Machine-learning estimates, not calculations

Within ML-predicted HSE06, interstitial Cr next to interstitial Fe in monoclinic HfO2 (P21/c) is found to have an energy gain upon Cr_i(+2) + Fe_i(+1) → Cr_i–Fe_i(+3) of -0.08 eV. Pt at a Si site next to a N_i interstitial in silicon was studied in surrogate HSE06, where its complex binding energy, Pt_Si(-1) + N_i(0) → Pt_Si–N_i(-1) equals 1.62 eV. Within ML-predicted HSE06, F on the C site paired with Li in place of one Si atom in 4H-SiC is found to have a complex binding energy for total charge +1 of 4.52 eV. Within estimated HSE06, the 1NN complex of the Be interstitial with Ge substituting for Al in sapphire (Al2O3) is found to have a binding energy (positive if they attract) (Ge_Al(+1) + Be_i(+2) → Ge_Al–Be_i(+3)) of -0.89 eV.